Machine-learning estimates, not calculations

Compound  Symmetry  System  Theory  Remark  Result
InGaZnO4  P2/m  Al on the In sublattice as a nearest neighbour of a single F atom replacing O, an ordered alloy  ML-HSE06  -  pair binding energy for a Fermi level at mid-gap 0.2 eV
ZrSiO4  I41/amd  interstitial Mn immediately neighbouring the Zr monovacancy  surrogate HSE06  -  binding energy of the -1 complex 5.66 eV
MgO  Fm-3m  nearest-neighbor pair of Sn replacing a Mg atom and substitutional N on the O sublattice  surrogate HSE06  -  binding energy (positive if they attract) (N_O(-1) + Sn_Mg(+2) → N_O–Sn_Mg(+1)) 2.1 eV
bixbyite In2O3  -  C on the O sublattice directly beside a single Ca atom replacing In  ML-estimated HSE06  shallow levels aren't counted  +3/+1 charge-state transition energy above the VBM 2.58 eV
rutile GeO2  -  N on O's site next to P on Ge's site  estimated HSE06  shallow levels aren't counted  transition level above valence band (+1/0) 1.51 eV
zinc-blende InP  F-43m  interstitial Ni beside an O_P substitution  ML-HSE06  -  pair binding energy for a Fermi level at mid-gap 0.44 eV
zinc-blende GaP  -  interstitial Na beside an As_Ga substitution  estimated HSE06  -  binding energy with pair and constituents neutral 0.37 eV
θ-Al2O3  -  F_O-Mo_Al complex  ML-HSE06  -  reaction energy gain for F_O(-1) + Mo_Al(-1) → F_O–Mo_Al(-2) 1.65 eV
β-Si3N4  -  Cd_Si-Ge_Si pair  ML-HSE06  -  binding energy of the pair in charge state -4 -1.4 eV
α-quartz SiO2  -  first-neighbour pair formed by the Ge-on-Si substitution and an interstitial Cu atom  ML-estimated HSE06  -  E_B (neutral) 1.27 eV
Si2N2O  Cmc21  Cd on Si's site next to Ge on Si's site  ML-estimated HSE06  -  binding energy when E_F lies at the valence band's top 0.16 eV
zinc-blende GaSb  -  Ag on Ga's site next to Zn on Ga's site  ML-HSE06  -  binding energy (positive if they attract) (Ag_Ga(0) + Zn_Ga(-1) → Ag_Ga–Zn_Ga(-1)) 0.02 eV
hexagonal La2O3  P-3m1  Ge on La's site next to Nb on La's site  surrogate HSE06  shallow levels aren't counted  transition level below conduction band (+3/+1) 2.07 eV
2H-MoS2  P63/mmc  Re occupying one Mo site and La occupying one Mo site on neighbouring sites  ML-predicted HSE06  -  binding energy (positive if they attract) (Fermi level at mid-gap) 0.53 eV
zinc-blende ZnS  -  F_S + V_S complex carrying total charge +3  ML-r2SCAN  -  diffusion barrier 1.63 eV
ZnSe  F-43m  Sr migration by the interstitial mechanism, zinc-blende, charge +2  ML-r2SCAN  -  migration enthalpy 1.19 eV
rutile SnO2  P42/mnm  Ca_Sn-Zr_Sn pair  ML-HSE06  -  binding energy (positive if they attract) (Ca_Sn(-1) + Zr_Sn(0) → Ca_Sn–Zr_Sn(-1)) 0.5 eV
zinc-blende BN  -  Fe_i-Fe_i complex  ML-predicted HSE06  -  binding energy for Fe_i(+2) + Fe_i(+2) → Fe_i–Fe_i(+4) -1.89 eV
zinc-blende ZnTe  -  S(Te) diffusing via V(Te), q = +2  ML-HSE06  -  energy barrier for diffusion (excluding formation) 1.44 eV
YOF  R-3m  Cr_i in charge state +2, rhombohedral  ML-predicted r2SCAN  -  migration enthalpy 2 eV
HfO2  -  Re_Hf + V_Hf complex carrying total charge -1, polar orthorhombic  surrogate r2SCAN  -  migration barrier 3.2 eV
wurtzite GaN  -  single Be interstitial next to substitutional Hf on the Ga site  ML-estimated HSE06  -  binding energy (positive if they attract) (Fermi level at the conduction band's bottom) -0.18 eV
wurtzite AlN  -  Fe at a site normally held by Al paired with Li substituting for Al at nearest-neighbour distance  ML-predicted HSE06  shallow levels aren't counted  transition level above valence band (0/-1) 1.14 eV
wurtzite ZnO  -  1NN complex of the P-on-Zn substitution with the S-on-O substitution  estimated HSE06  -  binding energy (positive if they attract) (P_Zn(+1) + S_O(0) → P_Zn–S_O(+1)) 0.29 eV